# Values estimated by a neural network for possibly hypothetical materials

With ML-r2SCAN meta-GGA, we obtain for VZn6NiRhO9 [P-1] a compression modulus of 167 GPa.
With ML-r2SCAN meta-GGA, we obtain for Au5Ag2InZn8 [R3m] a predicted band gap of 0.00 eV.
Calculations on the (101) surface of La3PTe3 [P21/m] with an ML model of the study of adsorption in HSE06 (starting from r2SCAN's structures) yield a ΔE_ads(NH3) at the HSE06 level of -0.82 eV.
With ML-r2SCAN, from the Fermi surface, we obtain for Ga2CdAg3Te6 [Pm] a ⟨ħω_p⟩ of 1.97 eV.
Calculations on GaMgCsAs2 [C2/m] with ML-r2SCAN+rVV10 yield a formation energy per atom of -0.68 eV/atom.
Calculations on Ni2V4Tl6U3Se6S12 [P-1] with ML-r2SCANh (remark: without LO-TO splitting) yield a highest optical phonon frequency at Γ of 419 1/cm.
Calculations on the (01-15) surface of Cu6GaBeSiAs4P3 [R3m] with ML-r2SCAN+rVV10 yield a vacuum work function of 5.09 eV.
Calculations on rhombohedral RhF3 (0001) contacted by cubic GdSb (100) with ML-r2SCAN+rVV10 with HSE06 band edges (remark: this method failed a lab check; 4f levels left out) yield an n-type SBH of 0.95 eV.
With ML-r2SCAN meta-GGA, we obtain for amorphous Zr71Mg29 oxynitride with 16% N (remark: a learned potential made the glass) a dielectric constant κ (static) of 22.4.
With ML-HSE06+SOC, we obtain for the In0.5625Al0.4375As0.9375P0.0625–Hg0.5Zn0.3125Cd0.0625Mg0.125S heterointerface, (110) orientation, at the in-plane lattice constant of InP (remark: this method failed a lab check) a CBM of the second layer relative to the first layer of -0.74 eV.
With ML-r2SCAN+rVV10, we obtain for AlInTl2P4 [I-4] a shear modulus G of 33.8 GPa.
With ML-r2SCAN meta-GGA, we obtain for the (110) surface of ordered Mg0.75Cd0.25As [Cm] an ionization potential (IP) of 4.60 eV.